compound	symmetry	case	theory	tunnelling percent of conductivity
BaMn$_2$SnO$_6$	R3	temperature: 300 K	ML-r²SCAN+U	6
Y$_2$S$_3$	Pnma	temperature: 300 K	ML-DFT (r2SCAN)	8
RbMgInP$_2$	C2/m	temperature: 300 K	ML-r²SCAN+rVV10	4
Be$_3$Cu$_2$O$_4$Br$_2$	Pc	temperature: 300 K	ML-r²SCAN+rVV10	7
PbNiF$_6$	R-3	temperature: 300 K	ML-DFT (r2SCAN)	5
Ba$_5$Sb$_4$O$_{15}$	P-3m1	temperature: 300 K	ML-DFT (r2SCAN)	15
AgRa$_3$NbO$_6$	R-3c	temperature: 300 K	ML-DFT (r2SCAN)	28
SrAgLaS$_3$	P2$_1$/m	temperature: 300 K	ML-r²SCAN+rVV10	12
Ni$_6$BiB$_2$Sb$_3$O$_{18}$	P1	temperature: 300 K	ML-r²SCAN+U	10
Sr$_4$N$_2$HBr	R-3m	temperature: 300 K	ML-DFT (r2SCAN)	5
CsTmS$_2$	R-3m	temperature: 300 K	ML-DFT (r2SCAN)	2
KMnV$_2$O$_7$	C2	temperature: 300 K	ML-r²SCAN+U	27